Estimated by a model fitted to DFT

crystal & system & theory & result \\
\hline
m-hafnium(IV) oxide & La at the Hf position next to Br at the O position & ML-predicted HSE06 & complex binding energy (neutral pair from neutral constituents, energy cost of separating the pair) 5.2 eV \\
4H-carborundum & Cl at the Si position next to Cl at the C position & estimated HSE06 & complex binding energy ($\mathrm{Cl_{C}}^{••}$ + $\mathrm{Cl_{Si}}^{•}$ -> ($\mathrm{Cl_{C}}$-$\mathrm{Cl_{Si}}$)$^{•••}$, energy cost of separating the pair) 1.76 eV \\